# Machine-learning estimates for real and hypothetical materials

compound & space group & system & functional & remark & result \\
\hline
Ba2Mg2Al6GeN3 & Cmmm & (131) surface & ML-DFT-r2SCAN & - & work function 3.13 eV \\
Rh2Sn3 & I-42m & neutral Sn vacancy, Sn-rich & ML-DFT-r2SCAN & - & defect formation energy 1.72 eV \\
Ni3Si4 & Pnma & Ni and Si on each other's sites, charge: 0 & ML-DFT-r2SCAN & - & energy to exchange two nearby atoms 1.78 eV \\
Cs2Sn2O3 & Pnma & - & ML-r²SCAN+rVV10 & - & shear modulus 10.4 GPa \\
Mn2FeSi6 & Cmmm & - & ML-DFT-r2SCAN & - & energy of formation -0.19 eV per atom \\
CaGa2O(BO3)2 & R-3c & - & ML-DD-r²SCANH with spin-orbit coupling & - & predicted band gap 8.24 eV \\
amorphous As30Ge6Te64 & - & - & ML-r²SCAN+rVV10 & a learned potential made the glass & Young's modulus 19.3 GPa \\
AcCrS4 & P-6m2 & - & ML-DFT-HSE06 & - & predicted band gap 0.09 eV \\
Sr2Ca2BiSb3Au2 & Cm & - & ML-r²SCAN+rVV10 & - & plasma frequency 1.04 eV \\
CuZn(110) on a BeAl2O4(100) substrate & - & - & ML-r²SCAN+rVV10 with HSE06 band edges & - & electron barrier 4.90 eV \\
Sc2Ga4O9 & P-3c1 & (01-11)-oriented surface, from the bulk band edges & ML-DFT-r2SCAN & - & ionization potential 7.40 eV \\
PbNi2V2S8 & I41cd & - & ML-r²SCAN+U & - & energy of formation -0.62 eV per atom \\
Ga0.0625Al0.9375P/CdS heterojunction (substrate: GaAs(001)) & - & - & ML-HSE06 + SOC & this method failed a lab check & electron barrier from the first layer into the second -0.49 eV \\
amorphous Sb86Ba14 oxide & - & - & ML-r²SCAN+rVV10 & a learned potential made the glass & density 5.65 g/cm³ \\
HgCr2(P2O7)2 & R-3 & - & ML-r²SCAN+U & - & predicted band gap 2.57 eV \\
LaPd2Cu5 & Pbam & - & ML-DFT-r2SCAN & - & energy of formation -0.26 eV per atom \\
YIrTeO6 & Pna21 & - & ML-DFT-r2SCAN & - & energy of formation -1.82 eV per atom \\
Sc(SO3)Na & P21/m & (001)-oriented surface, from the bulk band edges & ML-DFT-r2SCAN & - & ionization potential 5.58 eV \\
ZnIn2O4 & Fd-3m & - & ML-DFT-r2SCAN & - & electronic permittivity by r2SCAN 4.15 \\
ordered Al0.25Ga0.75N & Cm & - & ML-DFT-r2SCAN & - & mean linear thermal expansion at 300 K 3.6 ppm/K \\
NaF(100)/Cu3NbS4(110) junction & - & - & ML-r²SCAN+rVV10 with HSE06 band edges & - & valence offset (film less substrate) -3.97 eV \\
LiCaZr2C4N9 & P21/m & (121)-oriented surface, from the bulk band edges & ML-DFT-HSE06 & - & ionization potential 6.60 eV \\
BaTe & Fm-3m & Br on Te's site & ML-DFT-HSE06 & further charges may be stable & transition level above valence band (+1/0) 2.31 eV \\
WIn/a-ZrO2 stack & - & - & ML-DFT-r2SCAN & a learned potential made the glass; this method failed a lab check & effective work function 4.07 eV \\
non-crystalline 35.1In2O3-55.4ZnO-9.5WO3 (mol%) & - & - & ML-r²SCAN with HSE06's shift & a learned potential made the glass; this method failed a lab check & predicted Tauc gap 2.47 eV \\
Tl3Ir/a-HfO2 stack & - & - & ML-DFT-r2SCAN & a learned potential made the glass; this method failed a lab check & effective work function 3.87 eV \\
non-crystalline As23Ge34Se27Te16 & - & - & ML-r²SCAN+rVV10 & a learned potential made the glass & Young's modulus 26.8 GPa \\
BaSr2F6 & I4/mmm & Li_Sr & ML-DD-RSH-CAM & further charges may be stable & transition level above valence band (0/-1) 3.95 eV \\
Mg2In2Si4SO10 & P-1 & - & ML-DFT-r2SCAN & - & static permittivity 11.6 \\
solid solution of carbon in aluminum at a temperature of 450 K & - & - & ML-DFT-r2SCAN & - & free energy of segregation to grain boundaries -0.51 eV \\
Nb2NiZn & P4/mmm & - & ML-DFT-r2SCAN & - & energy of formation -0.10 eV per atom \\
Be(0001) on a C49-type TiSi2(001) substrate & - & - & ML-r²SCAN+rVV10 & this method failed a lab check & work of separation 2.64 J/m² \\